Machine-learned estimates follow: all values approximate what the named method would give, and none is a calculation or measurement. Some random noise has been added.

We consider the first-neighbour pair formed by a single Pd interstitial and an interstitial Ti atom in Ge (Fd-3m), for which the surrogate HSE06 binding energy (drop in energy from two distant neutral defects to one neutral pair) is 1.1 eV.
The predicted pair binding strength (energy by which the neutral pair lies below its separate neutral constituents) for the N_Si substitutional defect adjacent to Sn substituting for Ge in SiGe, ordered as zinc blende (the real alloy is random), using surrogate HSE06, is 1.1 eV.
With exchange and correlation described by surrogate HSE06, the defect-defect binding energy for a single H interstitial as a nearest neighbour of P substituting for Si in SiGe (remark: all defects neutral) is about 0.9 eV.
For N on a host lattice site as a nearest neighbour of a substitutional Ag atom in Si (Fd-3m) (remark: all defects neutral), the binding energy expected from surrogate HSE06 is 2.5 eV.
For the overall cluster binding energy (all species neutral, positive when more stable than the fully separated parts) for a vacancy with two Sn and two Si on neighbouring lattice sites in Ge, the surrogate HSE06 value is about 1.4 eV.
Checked the surrogate HSE06 pair stabilization energy (energy saved by combining two neutral defects into a neutral complex) for As substituting for Si and the Pd_Ge substitutional defect side by side in SiGe, ordered as zinc blende (the real alloy is random) and got 1.44 eV.
The surrogate HSE06 data give the pair binding energy (neutral charge states, negative if unbound) for a single Co atom replacing Si in the first coordination shell of a single Ti interstitial in silicon as 2.6 eV.
The stepwise interstitial binding energy obtained with surrogate HSE06 for a monovacancy with two Se substituted in its first shell in germanium with Mo at an interstitial site attached (remark: all defects neutral) is 2.3 eV.
In surrogate HSE06, the sequential binding energy (energy with which the preformed neutral cluster holds one further neutral interstitial) associated with Cu at an interstitial site attached to the Zn4V cluster in Ge (Fd-3m) is 1.9 eV.
With exchange and correlation described by surrogate HSE06, the defect binding energy (pair and separate parts all uncharged, positive means bound) for the 1NN complex of an extra Cl atom between lattice sites with a single In atom replacing Ge in germanium is about 0.88 eV.
The predicted neutral complex binding energy for a defect pair in SiGe, ordered as zinc blende (the real alloy is random) with interstitial Li next to a single Al atom replacing Si, using surrogate HSE06, is about 1.6 eV.
Q: What is the surrogate HSE06 incremental binding energy (separate cluster and interstitial minus the combined complex, all neutral) for a dopant-vacancy complex of composition Ga3V in silicon with the Ru interstitial attached? A: about 1.9 eV.
